Machine-learning estimates, not calculations

crystal & method & remark & work of separation [J/m2] \\
\hline
tetragonal pentamolybdenum trisilicide (100) on trirutile zinc antimonate (100) & ML-estimated r2SCAN+rVV10 & this method failed a lab check: work of separation & 3.55 \\
hexagonal Zr$_5$Ge$_3$(10-10) on tantalum nitride (10-11) (P-6m2) & ML-estimated r2SCAN+rVV10 & - & 3.56 \\
α-Cr$_2$O$_3$(0001) on cubic lead sulfide (111) & ML-estimated r2SCAN+rVV10 & - & 1.05 \\
tetragonal CoGa$_3$(111) on rhombohedral boron(10-11) & ML-estimated r2SCAN+rVV10 & this method failed a lab check: work of separation & 2.82 \\